Approximate values from a learned model for known or invented materials (not calculations).

ML-r2SCAN meta-GGA run on glassy Si0.88Y0.09Al0.03O1.34N0.4 (remark: a learned potential made the glass) finished: predicted electronic gap counting tail states = 3.73 eV
ML-r2SCAN meta-GGA run on EuBW2O9 (space group P21/c), at 300 K finished: isotopically pure lattice thermal conductivity = 1.92 W/m·K